Within ML-r²SCAN, the Mo host with Sr solute at T = 400 K is found to have a free energy of grain boundary segregation of -2.23 eV.
In in Mo at 800 K was studied in ML-r²SCAN, where its free energy of grain boundary segregation equals -0.90 eV.